- Cs3SbI6 (C2): ML-r2SCAN+rVV10 shifted to the HSE06 gap Abbe number 7.9
- SrGa2Cl4 (C2/m): ML-r2SCAN+rVV10 shifted to the HSE06 gap Abbe number 18.2
- YScZrO5 (P31m): ML-r2SCAN shifted to the HSE06 gap Abbe number 40.6
- Rb3Zn2UTe6 (C2/m): ML-r2SCAN+rVV10 shifted to the HSE06 gap Abbe number 6.5
- Ca2WO4F (C2/m): ML-r2SCAN+U shifted to the HSE06 gap Abbe number 15.0
- C20H34N2WO4P2S4 (P-1): ML-r2SCAN+rVV10 shifted to the HSE06 gap Abbe number 13.1
- Cs2ZrSeS2 (Cmcm): ML-r2SCAN+rVV10 shifted to the HSE06 gap Abbe number 8.8
- Tl2PrK2S7 (C2/c): ML-r2SCAN+rVV10 shifted to the HSE06 gap Abbe number 8.7